Estimates for ideal, clean interfaces

crystal; theory; remark; work of separation [J/m²]
Al3Sc(111) on SnO2(110) (rutile structure); ML-r2SCAN+rVV10; this method failed a lab check: a work of adhesion's change between two substrates; 2.24
cubic MgS(100) covered by hexagonal Ta2GaC(0001); ML-r2SCAN+rVV10; this method failed a lab check: work of separation; 1.62